Machine-learning estimates for possibly hypothetical materials (not simulated directly)

Calculations on the interface between amorphous Dy₂S₃ and GaP with ML-r²SCAN with hybrid band edges (remark: a learned potential made the glass; this method failed a lab check; 4f levels left out) yield a conduction band offset (CBO, Dy₂S₃ relative to GaP) of 0.58 eV. Calculations on amorphous Sc2O3 on monolayer MoTe2 with ML-r²SCAN with hybrid band edges (remark: a learned potential made the glass; this method failed a lab check) yield a conduction band offset (CBO, Sc₂O₃ relative to MoTe₂) of 2.28 eV. With ML-r²SCAN with hybrid band edges, we obtain for amorphous Hf0.9Nb0.1O2.05 on 3C-SiC (remark: a learned potential made the glass; this method failed a lab check) a conduction band offset (CBO, Hf₀.₉Nb₀.₁O₂.₀₅ relative to 3C-SiC) of 1.89 eV. With ML-r²SCAN with hybrid band edges, we obtain for the interface between amorphous La₀.₇Ca₀.₃O₁.₃₅ and GaN (remark: a learned potential made the glass; this method failed a lab check) a conduction band offset (CBO, La₀.₇Ca₀.₃O₁.₃₅ relative to GaN) of 1.54 eV. With ML-r²SCAN with hybrid band edges, we obtain for the interface between amorphous Ti₀.₆Ga₀.₄O₁.₃₁N₀.₃₃ and 4H-SiC (remark: a learned potential made the glass; this method failed a lab check) a conduction band offset (CBO, Ti₀.₆Ga₀.₄O₁.₃₁N₀.₃₃ relative to 4H-SiC) of -0.42 eV. With ML-r²SCAN with hybrid band edges, we obtain for the interface between amorphous Y₀.₉La₀.₁O₁.₅ and Ge (remark: a learned potential made the glass; this method failed a lab check) a conduction band offset (CBO, Y₀.₉La₀.₁O₁.₅ relative to Ge) of 2.48 eV. Calculations on the interface between amorphous GeₓZr₁₋ₓO₂ (x = 0.9) and Si with ML-r²SCAN with hybrid band edges (remark: a learned potential made the glass; this method failed a lab check) yield a conduction band offset (CBO, Ge₀.₉Zr₀.₁O₂ relative to Si) of 0.79 eV. With ML-r²SCAN with hybrid band edges, we obtain for amorphous Hf0.8Mg0.2O1.8 on GaN (remark: a learned potential made the glass; this method failed a lab check) a conduction band offset (CBO, Hf₀.₈Mg₀.₂O₁.₈ relative to GaN) of 1.91 eV. Calculations on the interface between amorphous Sr₀.₈Ti₀.₂O₁.₂ and GaN with ML-r²SCAN with hybrid band edges (remark: a learned potential made the glass; this method failed a lab check) yield a conduction band offset (CBO, Sr₀.₈Ti₀.₂O₁.₂ relative to GaN) of 1.54 eV. With ML-r²SCAN with hybrid band edges, we obtain for the interface between amorphous Be₀.₇Si₀.₃O₁.₃ and 3C-SiC (remark: a learned potential made the glass; this method failed a lab check) a conduction band offset (CBO, Be₀.₇Si₀.₃O₁.₃ relative to 3C-SiC) of 3.65 eV. Calculations on the interface between amorphous Sc₀.₇Sn₀.₃O₁.₆₅ and Si with ML-r²SCAN with hybrid band edges (remark: a learned potential made the glass; this method failed a lab check) yield a conduction band offset (CBO, Sc₀.₇Sn₀.₃O₁.₆₅ relative to Si) of 0.65 eV. Calculations on the interface between amorphous Lu₀.₉Zn₀.₁O₁.₄₅ and single-layer WSe₂ with ML-r²SCAN with hybrid band edges (remark: a learned potential made the glass; this method failed a lab check) yield a conduction band offset (CBO, Lu₀.₉Zn₀.₁O₁.₄₅ relative to WSe₂) of 2.18 eV. Calculations on the interface between amorphous Ga₀.₉Ta₀.₁O₁.₆ and GaN with ML-r²SCAN with hybrid band edges (remark: a learned potential made the glass; this method failed a lab check) yield a conduction band offset (CBO, Ga₀.₉Ta₀.₁O₁.₆ relative to GaN) of 0.66 eV. With ML-r²SCAN with hybrid band edges, we obtain for the interface between amorphous Ga₀.₉Al₀.₁O₁.₀₉N₀.₂₇ and single-layer WSe₂ (remark: a learned potential made the glass; this method failed a lab check) a conduction band offset (CBO, Ga₀.₉Al₀.₁O₁.₀₉N₀.₂₇ relative to WSe₂) of -0.51 eV. With ML-r²SCAN with hybrid band edges, we obtain for amorphous PbSrO3 on Si (remark: a learned potential made the glass; this method failed a lab check) a conduction band offset (CBO, PbSrO₃ relative to Si) of 0.33 eV. With ML-r²SCAN with hybrid band edges, we obtain for the interface between amorphous InTaO₄ and InAs (remark: a learned potential made the glass; this method failed a lab check) a conduction band offset (CBO, InTaO₄ relative to InAs) of 2.00 eV. Calculations on the interface between amorphous Nb₀.₉Zr₀.₁O₂.₄₅ and GaN with ML-r²SCAN with hybrid band edges (remark: a learned potential made the glass; this method failed a lab check) yield a conduction band offset (CBO, Nb₀.₉Zr₀.₁O₂.₄₅ relative to GaN) of 0.80 eV. Calculations on amorphous AlTaO4 on 4H-SiC with ML-r²SCAN with hybrid band edges (remark: a learned potential made the glass; this method failed a lab check) yield a conduction band offset (CBO, AlTaO₄ relative to 4H-SiC) of 0.57 eV. Calculations on the interface between amorphous Si₀.₉B₀.₁O₁.₉₅ and single-layer WS₂ with ML-r²SCAN with hybrid band edges (remark: a learned potential made the glass; this method failed a lab check) yield a conduction band offset (CBO, Si₀.₉B₀.₁O₁.₉₅ relative to WS₂) of 2.98 eV. Calculations on the interface between amorphous Sc₀.₈Tm₀.₂O₁.₅ and 4H-SiC with ML-r²SCAN with hybrid band edges (remark: a learned potential made the glass; this method failed a lab check; 4f levels left out) yield a conduction band offset (CBO, Sc₀.₈Tm₀.₂O₁.₅ relative to 4H-SiC) of 0.48 eV. Calculations on the interface between amorphous Zn₀.₉Sc₀.₁O₁.₀₅ and GaAs with ML-r²SCAN with hybrid band edges (remark: a learned potential made the glass; this method failed a lab check) yield a conduction band offset (CBO, Zn₀.₉Sc₀.₁O₁.₀₅ relative to GaAs) of -0.33 eV. Calculations on the interface between amorphous Ti₀.₈Ga₀.₂O₁.₉ and InP with ML-r²SCAN with hybrid band edges (remark: a learned potential made the glass; this method failed a lab check) yield a conduction band offset (CBO, Ti₀.₈Ga₀.₂O₁.₉ relative to InP) of 1.37 eV. Calculations on the interface between amorphous Sc₀.₈Ba₀.₂O₁.₄ and 4H-SiC with ML-r²SCAN with hybrid band edges (remark: a learned potential made the glass; this method failed a lab check) yield a conduction band offset (CBO, Sc₀.₈Ba₀.₂O₁.₄ relative to 4H-SiC) of 0.51 eV. Calculations on the interface between amorphous Al₀.₅Si₀.₅O₀.₃₉N₀.₉₁ and 3C-SiC with ML-r²SCAN with hybrid band edges (remark: a learned potential made the glass; this method failed a lab check) yield a conduction band offset (CBO, Al₀.₅Si₀.₅O₀.₃₉N₀.₉₁ relative to 3C-SiC) of 2.43 eV.